Predictions of a model fitted to DFT

When Cl substituting for O (ClO) in Ge(TeO3)2 in P21/c is calculated with ML-HSE06 (remark: further charges may be stable), the acceptor ionization energy (−1/0) is 4.11 eV.